Estimates, from a fitted model

ML-estimated elastic stiffness c_44 [GPa]
Nd₂O₇Te₂ is 37.2
Ag0.8Na0.2Cl is 6.4
NiMoRu₂ is 149
TeN₃ is 9.2
Sc₂RuAl₈ is 75
Mn2.43Fe0.47Ca0.12Al1.98Si2.6Pb0.4O12 is 93
cubic Bi₂₃Co₂₃Ni₅₄ [Fm3̄m, #225] is 59
Cl₀.₃Ru₀.₇S₁.₉₅ is 55
LuVS₄ is 21.9
BeAs2 is 45.0
Rb5MnBr7 is 5.6
Cs₂₄B₁₃₆ is 91
K₀.₇₅Rb₀.₂₅B₅.₆₇ is 78
Yb₀.₄Mn₀.₆AlCu₂ is 60
Ni₂O is 59
Mo5Ge2.4In0.6 is 95